Estimates, from a fitted model

For each compound: ML-estimated highest phonon frequency ω_max [cm⁻¹]; ML-estimated bulk modulus B [GPa]; ML-estimated Debye temperature [K]; ML-estimated volume per atom [Å³]; ML-estimated rigidity [gigapascals]
K2WBr6 | 250, 14.3, 130, 31, 6.6
CsRb0.36Tl0.54Cl3 | 290, 13.4, 130, 33, 6.7
AlIn2AsCl2O7 | 970, 56, 320, 16.1, 29
HoAlI | 340, 32.7, 190, 29, 21
Ca9Si4Cl6O14 | 960, 72, 450, 16.1, 36
LaCo3(BO3)4 | 1300, 170, 540, 9.7, 62
V2TiC3 | 710, 267, 920, 9.5, 210
La2FeIrO6 | 660, 166, 350, 12.4, 53